# Approximate values from a learned model for possibly hypothetical materials

| Formula | Symmetry | Method | Result |
|---|---|---|---|
| AuCoP | P4/nmm | ML-r2SCAN | sunlight absorbed by an opaque piece 48.0 % |
| Ta2SiO7 | Cmmm | ML-r2SCAN | estimated gap slope with log volume -3.50 eV |
| Y2MoN3 | P21/m | ML-r2SCAN | states at Fermi level 0.157 per eV per atom |
| Pd2CoZr6 | P-62m | ML-r2SCAN | interband ε2 (0.75 eV) 68 |
| TaNb9P3IrRh2C7 | F-43m | ML-r2SCAN | interband ε2 (5 eV) 12.3 |
| CuTa4Se8 | P21/c | ML-r2SCAN | unscreened plasma energy of free electrons 1.99 eV |
| ordered Hf0.25Ti0.75N | Cmmm | ML-r2SCAN | lowest plasma frequency 6.82 eV |
| Ta2Zn9Ni11Pt6 | C222 | ML-r2SCAN | interband ε2 (3 eV) 13.7 |
| CrRhSi | Pnma | ML-r2SCAN | vibrational free energy (1000 K) -301 meV/atom |
| Ga2AgMgSr | I4/mcm | ML-r2SCAN | wavelength (dip in reflectance) 584 nm |
| Ga2La3 | R-3c | ML-r2SCAN | mean sound speed 1.93 km/s |
| AlSr6O3N2 | C2/m | ML-r2SCAN | interband ε2 (1.25 eV) 2.23 |